Estimates, from a fitted model

# ML-estimated band gap [electron-volts]; ML-estimated bulk modulus K [GPa]; ML-estimated formation energy [eV atom⁻¹]; ML-estimated average atomic volume [Å³]; ML-estimated high-frequency dielectric constant
Ba7O5 (P-1): 0.8 32.0 -2.32 31 7.5
NaYb0.97Eu0.03Se2: 1.9 46.3 -1.79 25 5.7
V0.9MoTe0.1O5: 1.6 31.8 -2.11 13.6 4.40
As0.7Nb0.3O0.89B: 1.4 62 -1.25 14.2 8.1
Ba2Sb1.1As0.9S5: 1.9 30.5 -1.25 28 6.1
Ag6CuS2O10: 2.1 63 -0.87 13.5 4.05
KCrW2O8: 2.5 61 -2.28 14.6 3.83
Sr2.9Y0.1Al2O6: 5.8 120 -3.36 13.7 3.20